Machine-learning estimates, not calculations

Compound & Symmetry & System & Method & Remark & Result \\
\hline
cubic red copper oxide & Pn3̄m & interstitial Ti (Tiᵢ) diffusion, cuprite, q=+2 & ML-estimated r2SCAN meta-GGA & - & migration barrier 0.65 eV \\
A-type lanthanum sesquioxide & - & pair made of a Si-on-La substitution and a Cr interstitial defect & estimated HSE06 hybrid DFT & shallow levels aren't counted & transition level below conduction band (+7/+5) 4.89 eV \\
hexagonal tungsten(IV) sulfide & P6₃/mmc & interstitial Br (Brᵢ) diffusion, bulk 2H, q=+1 & ML-predicted r2SCAN meta-GGA & - & migration barrier 1.23 eV \\
α-SnO & P4/nmm & Ag on Sn's site next to Ge on Sn's site & ML-estimated HSE06 hybrid DFT & shallow levels aren't counted & transition level below conduction band (0/-1) 0.38 eV \\
InGaZnO4 & P2/m & Ga on Zn's site next to P on O's site, an ordered alloy & estimated HSE06 hybrid DFT & - & binding energy (positive if they attract) (Ga_Zn(+1) + P_O(0) → Ga_Zn–P_O(+1)) 0.28 eV \\
4H-SiC & P63mc & Cl on C's site next to Sn on C's site & ML-HSE06 hybrid DFT & - & binding energy (positive if they attract) (Fermi level at the valence band's top) -0.79 eV \\
α-quartz silicon(IV) oxide & - & pair made of an Al-on-Si substitution and a C interstitial defect & surrogate HSE06 hybrid DFT & - & binding energy (positive if they attract) (Al_Si(-1) + C_i(0) → Al_Si–C_i(-1)) 0.4 eV \\
HfZrO4 & Pc & Ag on Zr's site next to a vacancy of Zr, an ordered alloy & estimated HSE06 hybrid DFT & shallow levels aren't counted & transition level above valence band (0/-1) 0.86 eV \\
2H-WSe2 & P63/mmc & Mn on W's site next to O on Se's site & estimated HSE06 hybrid DFT & - & binding energy (positive if they attract) (Mn_W(-1) + O_Se(0) → Mn_W–O_Se(-1)) 0.13 eV \\
monoclinic hafnium(IV) oxide & P2₁/c & pair made of a Nb-on-Hf substitution and a Ta-on-Hf substitution & ML-estimated HSE06 hybrid DFT & - & binding energy (positive if they attract) (Nb_Hf(-1) + Ta_Hf(+1) → Nb_Hf–Ta_Hf(0)) 0.33 eV \\
α-Al2O3 & R-3c & P on O's site next to S on O's site & ML-predicted HSE06 hybrid DFT & shallow levels aren't counted & transition level below conduction band (+2/+1) 5.88 eV \\
beta-trisilicon tetranitride & - & pair made of an Ag-on-Si substitution and a Zr-on-Si substitution & estimated HSE06 hybrid DFT & - & binding energy (positive if they attract) (Ag_Si(-1) + Zr_Si(0) → Ag_Si–Zr_Si(-1)) 0.49 eV \\
wurtzite gallium mononitride & - & pair made of a S-on-N substitution and a Mn interstitial defect & ML-HSE06 hybrid DFT & shallow levels aren't counted & transition level below conduction band (+4/+3) 3.03 eV \\
CuAu-I ordered In₀.₅Ga₀.₅As & - & pair made of a Ti-on-In substitution and a N interstitial defect, an ordered alloy & ML-estimated HSE06 hybrid DFT & - & binding energy (positive if they attract) (between neutral defects) 1.1 eV \\
CaF2 & Fm-3m & Hf migration by the interstitial mechanism, fluorite-type, charge +4 & ML-r2SCAN meta-GGA & - & migration barrier 3.06 eV \\
wurtzite aluminium nitride & P6₃mc & pair made of a Ga-on-Al substitution and a Sn-on-Al substitution & surrogate HSE06 hybrid DFT & - & binding energy (positive if they attract) (Ga_Al(0) + Sn_Al(-1) → Ga_Al–Sn_Al(-1)) 0.06 eV \\
cubic gallium(III) antimonide & F4̄3m & vacancy-mediated Nb diffusion on the Ga sublattice, zinc-blende, q=0 & ML-predicted r2SCAN meta-GGA & - & migration barrier 1.87 eV \\
beta-Ga2O3 & C2/m & Ca on Ga's site next to a vacancy of O & ML-predicted HSE06 hybrid DFT & - & binding energy (positive if they attract) (Ca_Ga(-1) + v_O(+2) → Ca_Ga–v_O(+1)) 1.34 eV \\
zinc-blende Si₀.₅Ge₀.₅ & - & pair made of a P-on-Ge substitution and a Cr interstitial defect, an ordered alloy & ML-predicted HSE06 hybrid DFT & - & binding energy (positive if they attract) (P_Ge(+1) + Cr_i(0) + e⁻ → P_Ge–Cr_i(0)) 0.4 eV \\
zinc-blende aluminium arsenide & - & pair made of a N-on-As substitution and a Ni interstitial defect & ML-predicted HSE06 hybrid DFT & - & binding energy (positive if they attract) (N_As(0) + Ni_i(+1) → N_As–Ni_i(+1)) 0.17 eV \\
rutile tin(IV) oxide & - & pair made of a W-on-Sn substitution and a H interstitial defect & ML-predicted HSE06 hybrid DFT & - & binding energy (positive if they attract) (between neutral defects) 0.19 eV \\
cubic gallium monoarsenide & - & pair made of a Zn-on-Ga substitution and a N interstitial defect & estimated HSE06 hybrid DFT & shallow levels aren't counted & transition level above valence band (-1/-2) 1.18 eV \\
cubic magnesium monoxide & Fm3̄m & pair made of a Cl-on-O substitution and a Co interstitial defect & ML-predicted HSE06 hybrid DFT & - & binding energy (positive if they attract) (Cl_O(+1) + Co_i(+2) → Cl_O–Co_i(+3)) -0.95 eV \\
TiO2 & P42/mnm & F migration by the vacancy mechanism, rutile, on O's site, paired with a vacancy of O, charge +3 & estimated HSE06 hybrid DFT & - & migration barrier 1.07 eV \\